Machine-learning estimates, not calculations

Compound  Functional  Remark  Work of separation [J/m^2]
1T'-MoTe2(001) on a hexagonal Mo2GaC(10-10) substrate  ML-predicted r2SCAN+rVV10  -  0.83
rhombohedral LiPb(01-12) on a cubic Lu2Ti2O7(110) substrate  ML-predicted r2SCAN+rVV10  this method failed a lab check: work of separation  0.94
hexagonal Tb(0001) on a hexagonal LaCu2(0001) substrate  ML-predicted r2SCAN+rVV10  -  2.87
P63/mmc AlTi4N3(0001) on Fm-3m Ca(111)  ML-predicted r2SCAN+rVV10  -  2.27
cubic Xe(110) on an orthorhombic BaSiO3(001) substrate  ML-predicted r2SCAN+rVV10  -  0.16
hexagonal LaCu2(10-11) on a rock-salt NdS(100) substrate  ML-predicted r2SCAN+rVV10  -  1.32
orthorhombic CoGe2(111) on a L21 Co2FeAl(111) substrate  ML-predicted r2SCAN+rVV10  -  3.51
Cmcm Y3Ge4(001) on Pm-3m ScRh3(100)  ML-predicted r2SCAN+rVV10  -  3.85